Estimates for ideal, clean interfaces

VRh$_3$(100) [Pm-3m]/V$_3$B$_4$(001) [Immm] was studied in ML-r²SCAN+rVV10, where its W$_{sep}$ equals 5.07 J m-2.
HoHg(110) [Pm-3m]/CuTe(001) [Pmmn] was studied in ML-r²SCAN+rVV10, where its W$_{sep}$ equals 1.41 J m-2.
Within ML-r²SCAN+rVV10, Cu$_3$Au(100) [Pm-3m]/ZrSe$_3$(001) [P2$_1$/m] (remark: this method failed a lab check: work of separation) is found to have a W$_{sep}$ of 1.47 J m-2.
Within ML-r²SCAN+rVV10, Ag(111) [Fm-3m]/Sr$_4$As$_2$O(101) [I4/mmm] (remark: this method failed a lab check: work of separation) is found to have a W$_{sep}$ of 1.05 J m-2.